Machine-learning estimates, not calculations

Formula & Method & Remark & Result \\
\hline
MnPd(001) [P4/mmm]/LiAlGe(110) [F-43m] junction & ML-estimated r²SCAN+rVV10 & this method failed a lab check: work of separation & work per unit area to separate the interface into two free surfaces 2.55 J/m2 \\
Ce(111)/Ti-terminated Ti₂AlC(0001) (211 MAX type) stack & ML-estimated r²SCAN+rVV10 & this method has passed no lab check, and failed one on pairs that react & reversible work per unit area to separate the interface into two free surfaces 3.04 J/m2 \\
Fd-3m YRh2(110) on P63/mmc Os(10-10) & ML-estimated r²SCAN+rVV10 & - & work per unit area to separate the interface into two free surfaces 4.6 J/m2 \\
ZrNi₃(10-10) [P6₃/mmc]/Cu(110) [Fm-3m] junction & ML-estimated r²SCAN+rVV10 & - & work per unit area to separate the interface into two free surfaces 3.75 J/m2 \\
CuPd(110)/PdSi(011) (MnP type) stack & ML-estimated r²SCAN+rVV10 & this method has passed no lab check, and failed one on pairs that react & reversible work per unit area to separate the interface into two free surfaces 3.19 J/m2 \\
Cmcm Pd3Te2(110) on I4/mmm Tb2O2Te(101) & ML-estimated r²SCAN+rVV10 & this method failed a lab check: work of separation & work per unit area to separate the interface into two free surfaces 1.13 J/m2 \\
LiPd(10-11) [P-6m2]/MgB₉N(0001) [R-3m] junction & ML-estimated r²SCAN+rVV10 & this method failed a lab check: work of separation & work per unit area to separate the interface into two free surfaces 2.91 J/m2 \\
Cmce Ga(001) on Fm-3m Cu(110) & ML-estimated r²SCAN+rVV10 & - & work per unit area to separate the interface into two free surfaces 2.57 J/m2 \\